formula	symmetry	method	v_t [km s⁻¹]
trigonal Ti18V3Cr2Sb6C19	P3	ML-r2SCAN meta-GGA	4.2
YMgZnGa4CuIr2	I4/mmm	ML-r2SCAN meta-GGA	2.4
tetragonal HfTi6Al5Ag	P4/mmm	ML-r2SCAN meta-GGA	3.5
Tb2CoGa8	P4/mmm	ML-r2SCAN meta-GGA	2.6
Ti5Sn2Sb	Pbam	ML-r2SCAN+rVV10	3.0
trigonal Ba3LiCu2S3Cl3	P31	ML-r2SCAN meta-GGA	2.3
monoclinic CCl7PdN9	C2/c	ML-r2SCAN+rVV10	1.6
Sc3VMn8	P1	ML-r2SCAN meta-GGA	3.4